Machine-learning estimates for real and hypothetical materials (not first-principles results):

We ran ML-r2SCAN+rVV10 on the (11-24) surface plane of BiCa₂Cl [P6₃/mmc, no. 194] and found that its E_vac − E_VBM is 3.70 eV.
We ran ML-r2SCAN+rVV10 on the (001) surface plane of PdCuO₃ [P2₁/c, no. 14] and found that its E_vac − E_VBM is 6.29 eV.
We ran ML-r²SCAN on the (010) surface plane of GaPbO₂Cl [Cmcm, no. 63] and found that its E_vac − E_VBM is 6.86 eV.
When the (101) surface plane of ordered K₀.₅Na₀.₅ZnVO₄ [P2₁/m, no. 11] is calculated with ML-r²SCAN, the E_vac − E_VBM is 6.22 eV.
When the (010) surface plane of MoPm₂O₆ [Ccce, no. 68] is calculated with ML-r²SCAN (remark: 4f levels left out), the E_vac − E_VBM is 6.79 eV.
When the (010) surface plane of NO₂ [P-1, no. 2] is calculated with ML-r2SCAN+rVV10, the E_vac − E_VBM is 7.19 eV.
We ran ML-r²SCAN on the (11-1) surface plane of AlNa₃F₆ [C2/m, no. 12] and found that its E_vac − E_VBM is 7.79 eV.
When the (210) surface of KSrP [F-43m] is calculated with ML-r²SCAN, the E_vac − E_VBM is 2.58 eV.
We ran ML-r2SCAN+U+rVV10 on the (211) surface plane of ULi₄O₅ [I4/m, no. 87] and found that its E_vac − E_VBM is 5.54 eV.
When the (10-14) surface plane of LaYB₂S₆ [R-3, no. 148] is calculated with ML-r²SCAN, the E_vac − E_VBM is 6.09 eV.
When the (01-12) surface plane of BeZnSeS [R3m, no. 160] is calculated with ML-r2SCAN+rVV10, the E_vac − E_VBM is 6.16 eV.
We ran ML-r2SCAN+rVV10 on the (0001) surface plane of PbSe₂O₆ [P-3, no. 147] and found that its E_vac − E_VBM is 6.42 eV.
When the (001) surface of Hg3As4O12Br2 [P-1] is calculated with ML-r2SCAN+rVV10, the E_vac − E_VBM is 7.78 eV.
When the (010) surface plane of GaNaH₄ [P2₁2₁2, no. 18] is calculated with ML-r²SCAN, the E_vac − E_VBM is 6.74 eV.
We ran ML-r²SCAN on the (110) surface of Lu2Ge2O7 [Fd-3m] and found that its E_vac − E_VBM is 5.62 eV.
We ran ML-r²SCAN on the (110) surface plane of MgSiAs₂ [I-42d, no. 122] and found that its E_vac − E_VBM is 5.51 eV.